A fitted model's guesses for possibly hypothetical materials (not calculations)

ML-r2SCAN+rVV10 predicts that Ba3Ac2N3 (P63/mcm) has a B_0 of 32.2 GPa.
ML-r2SCAN+rVV10 gives AgSr2InSe4 (Pc) a B_0 of 40.0 GPa.
ML-r2SCAN with HSE06 band edges gives a P dopant on a Te site (P_Te) in Cu1 Rb1 Te3 (P2₁/c) (remark: further charges may be stable) a charge-state transition level (−1/0) referenced to the VBM of 0.51 eV.
an ML model of the study of adsorption in HSE06+D4 (starting from r2SCAN's structures) predicts that the (100) surface of YP (Fm-3m) has a HCOO adsorption energy (HSE06+D4) of -1.45 eV.
ML-r²SCAN gives the Sb₃La/a-Al₂O₃ interface (remark: a learned potential made the glass) an unrelaxed interfacial separation energy per unit area of 1.09 J/m^2.
ML-r2SCAN+rVV10 predicts that Bi1 K3 La1 Pt3 Rb3 S9 (Pmna) has an effective mass of electrons of 0.71 m0.
ML-r2SCAN+rVV10 with HSE06 band edges gives 1L WSe₂ contacted by W(110) (remark: this method failed a lab check) an electron injection barrier of 0.77 eV.
ML-HSE06 + SOC gives the interface of InAs with In₀.₄₃₇₅Al₀.₂₅Ga₀.₃₁₂₅As₀.₄₃₇₅Sb₀.₅₆₂₅, (001) orientation, at the in-plane lattice constant of InP (remark: this method failed a lab check) a VBO (InAs relative to In₀.₄₃₇₅Al₀.₂₅Ga₀.₃₁₂₅As₀.₄₃₇₅Sb₀.₅₆₂₅) of -0.37 eV.
ML-r²SCAN gives Ni on top of AlGaN₂(0001) an interfacial energy of 1.78 J/m^2.
ML-r2SCAN+rVV10 gives a Cu(001)/rhombohedral MoB2-structured MoB₂(101̄4) stack (remark: this method failed a lab check) an interfacial cleavage energy of 3.32 J/m^2.
ML-HSE gives Br2 I1 Sr1 (C2/m) a predicted energy band gap of 2.82 eV.
ML-r2SCAN with HSE06's shift predicts that amorphous Hf₀.₄₉Ba₀.₂₅Si₀.₁₄Y₀.₁₂OxNy (N/(N+O) = 0.42) (remark: a learned potential made the glass; this method failed a lab check) has a predicted Tauc gap of 3.47 eV.